Crystal & Space group & System & Theory & Remark & Result \\
\hline
interface of β-Al1.25In0.5Ga0.25O3 with β-Al0.25In0.5Ga1.25O3, (−201) orientation, at the in-plane lattice constant of β-Al0.75In0.5Ga0.75O3 & - & - & an ML model of a dielectric-dependent hybrid+SOC & this method failed a lab check & electron barrier from the first layer into the second -0.62 eV \\
Si0.125Ge0.875/MgS on Si0.75Ge0.25(110) & - & - & ML-HSE06+SOC & this method failed a lab check & hole barrier from the first layer into the second 2.54 eV \\
Ca3P2 & Pnma, No. 62 & - & ML-r²SCAN & - & static dielectric constant 16.6 \\
amorphous SiO2/HfO2 stack with an oxide layer whose cations are 50% tungsten and 50% zirconium at a combined areal density of 10.9×10¹⁴ cm⁻² & - & - & ML-r²SCAN & a learned potential made the glass; this method failed a lab check; the HfO2 is largely crystalline & threshold shift -0.150 V \\
Ag4TiO4 & P42/n, No. 86 & (210) face, from the bulk band edges & ML-HSE06 & - & ionization potential 6.18 eV \\
Li2MgBi & Fm-3m, No. 225 & - & ML-HSE06 & - & predicted band gap 0.00 eV \\
interface of β-Al1.5In0.25Ga0.25O3 with β-Al0.75In0.5Ga0.75O3, (001) orientation, at the in-plane lattice constant of β-Al1.25In0.5Ga0.25O3 & - & - & an ML model of a dielectric-dependent hybrid+SOC & this method failed a lab check & hole barrier from the first layer into the second -0.37 eV \\
AgSbS2 & R-3 & neutral S vacancy, S-rich & ML-r²SCAN & - & formation energy 1.47 eV \\